Q: What does ML-r2SCAN, against HSE06's band edges give for Nb_Ta in orthorhombic barium tantalum oxide BaTa6O16 in No. 38?
A: The defect's deepest level, from the nearer band edge is 0.65 eV.